Likewise, Os4H15P3O possesses an ML-estimated volume per atom of 9.7 Å³.
Likewise, O0.26C0.74 possesses an ML-estimated thermal conductivity κ of 20.2 W/(m K).
Likewise, Hf3K2SF12 (R-3m) possesses an ML-estimated lattice constant c of 24.19 Å.
Likewise, Mo2Ca3Br2O6 possesses an ML-estimated volume per atom of 16.2 Å³.
Likewise, V3P possesses an ML-estimated formation energy of -0.67 eV/atom.
Likewise, Ru2OTe2 possesses an ML-estimated Debye temperature θ_D of 232 K.
Likewise, Er4Si2W3S3O16 possesses an ML-estimated band gap of 2.66 eV.
Likewise, P4/nmm KCd0.3Be0.7Sb possesses an ML-estimated band gap of 0.92 eV.